Predictions of a model fitted to DFT for real and hypothetical materials

monoclinic CsAuPSeS2 (C2/m, #12) / ML-hybrid DFT (HSE06) / predicted band gap: 2.4 eV
orthorhombic Ag2AlFeTe4 (Pbca, #61) / ML-GW (G0W0@r²SCAN) / predicted band gap: 1.1 eV
rhombohedral Li4SrBi2 (R-3m, #166) / ML-hybrid DFT (HSE06) / predicted band gap: 0.9 eV
YPtAl4Ge2 (R-3m) / ML-hybrid DFT (HSE06) / predicted band gap: 0.0 eV
trigonal Sr2LaMn2FeO9 (P-3m1, #164) / ML-hybrid DFT (HSE06) / predicted band gap: 2.5 eV
tetragonal Mg21Mn8Zn3Te32 (P-4m2, #115) / ML-hybrid DFT (HSE06) / predicted band gap: 2.7 eV
monoclinic TaPd2Te3 (P21/m, #11) / ML-hybrid DFT (HSE06) / predicted band gap: 0.0 eV
orthorhombic FrLi2As (Pmmn, #59) / ML-hybrid DFT (HSE06) / predicted band gap: 1.0 eV
trigonal CaBaNiF6 (P-31c, #163) / ML-hybrid DFT (HSE06) / predicted band gap: 6.6 eV
orthorhombic Sr2Au3Ga (Fmmm, #69) / ML-hybrid DFT (HSE06) / predicted band gap: 0.0 eV
monoclinic LiY2AgTe2Se2 (P2/m, #10) / ML-hybrid DFT (HSE06) / predicted band gap: 1.6 eV
Li4SiO4 (Cmcm) / ML-hybrid DFT (HSE06) / predicted band gap: 7.2 eV
monoclinic RbK3Tl2Cl6 (P21/m, #11) / ML-hybrid DFT (HSE06) / predicted band gap: 4.9 eV
orthorhombic AmWN3 (Cmcm, #63) / ML-hybrid DFT (HSE06) / predicted band gap: 1.0 eV
tetragonal Sr2Mg3S5 (I4/mmm, #139) / ML-QSGW / predicted band gap: 4.3 eV
Pt15Sc16SO56 (R-3m) / ML-hybrid DFT (HSE06) / predicted band gap: 2.6 eV